Surrogate-model predictions

| crystal | space group | system | functional | result |
|---|---|---|---|---|
| alpha-quartz SiO2 | P3221 | Zn on Si's site next to a vacancy of Si | ML-predicted HSE06 | binding energy (> 0 is attractive) for Zn$_{\mathrm{Si}}$ (q = -2) + V$_{\mathrm{Si}}$ (q = 0) → (Zn$_{\mathrm{Si}}$-V$_{\mathrm{Si}}$) (q = -2) 1.55 eV |
| rhombohedral Al$_{2}$O$_{3}$ | R$\bar{3}$c, No. 167 | diffusion of the Fe$_{\mathrm{Al}}$-V$_{\mathrm{Al}}$ complex, corundum, q = -4 | ML-estimated HSE06 | migration barrier 2.37 eV |
| SiC | P63mc | Sn migration by the vacancy mechanism, 4H, on C's site, paired with a vacancy of C, charge 0 | estimated r2SCAN | migration barrier 5.77 eV |
| monoclinic HfO$_{2}$ | - | nearest-neighbor Li$_{\mathrm{Hf}}$–Se$_{\mathrm{O}}$ pair | ML-estimated HSE06 | binding energy (> 0 is attractive) for neutral pair from neutral constituents 4.38 eV |
| baddeleyite (ZrO$_{2}$) | - | nearest-neighbor In$_{\mathrm{Zr}}$–Sb$_{\mathrm{Zr}}$ pair | ML-predicted HSE06 | binding energy (> 0 is attractive) for In$_{\mathrm{Zr}}$ (q = 0) + Sb$_{\mathrm{Zr}}$ (q = +1) → (In$_{\mathrm{Zr}}$-Sb$_{\mathrm{Zr}}$) (q = +1) 0.16 eV |